Compound  Space group  Case  Method  Result
N8NbSc2Ti5  P-3m1  (01-12) slab  ML-RPBE  adsorption energy of OH by RPBE -1.16 eV
Ba3Ge6N4O9  P3  (0001) slab  an ML model of the study of adsorption in HSE06 (starting from r²SCAN's structures)  adsorption energy of CO by HSE06 -0.47 eV